Compound, Symmetry, System, Theory, Remark, Result
Y2Zr2N3, "C2/m, No. 12", (110) slab, ML-RPBE, -, DFT-RPBE adsorption energy E_ads of H -1.0 eV
La4Y6In3Ga2Bi15, "Pm, No. 6", -, ML-r2SCAN, -, estimated VBM–CBM gap 0.0 eV
Hf0.88Ta0.07Ti0.05O2.04 glass, -, -, ML-r2SCAN+rVV10, a learned potential made the glass, energy of formation from the elements -3.7 eV per atom
Pt2Ni3In, "R-3m, No. 166", (10-11) slab, ML-r2SCAN, -, E_vac − EF 4.6 eV
MgSnN2, "Pna21, No. 33", Cr_Sn defect, "an ML model of the study of a defect (r2SCAN+rVV10, against HSE06's band edges, with one trapped carrier's self-interaction removed)", further charges may be stable, defect formation enthalpy at mid-gap EF under the growth conditions most favourable to the defect 0.9 eV
"junction between lead hafnate and strontium stannate, (001) orientation, at the in-plane lattice constant of La0.5Y0.5ScO3", -, -, an ML model of a dielectric-dependent hybrid+SOC, this method failed a lab check, barrier height for holes going from PbHfO3 to SrSnO3 1.5 eV
"junction between In0.4375Ga0.5625As0.625P0.375 and GaAsP (P content 12.5%), (110) orientation, at the in-plane lattice constant of GaAs", -, -, ML-HSE06+SOC, this method failed a lab check, barrier height for holes going from In0.4375Ga0.5625As0.625P0.375 to GaAs0.875P0.125 0.0 eV
aluminum(111)/cobalt disilicide (110), -, -, ML-r2SCAN+rVV10, this method failed a lab check, separation work 2.7 J m-2
CdS0.375Se0.5625Te0.0625/Al0.25Ga0.75As0.0625Sb0.9375 on AlSb(001), -, -, ML-HSE06+SOC, this method failed a lab check, barrier height for electrons going from CdS0.375Se0.5625Te0.0625 to Al0.25Ga0.75As0.0625Sb0.9375 0.7 eV
H0.52Si0.4O0.08 glass (ρ = 1.826 g/cm³), -, -, ML-r2SCAN+rVV10, a learned potential made the glass, energy of formation from the elements -0.3 eV per atom
CaGeP2, "C2/c, No. 15", "calcium interstitial migration, ion charge: 2, path: the easiest", ML-r2SCAN on a learned potential's paths, -, E_mig 0.5 eV
In2GeS4, Pnma, "Sb on Ge's site, in the growth that favours it most", ML-r2SCAN with HSE06 band edges, further charges may be stable, formation energy for EF in the middle of the band gap 0.3 eV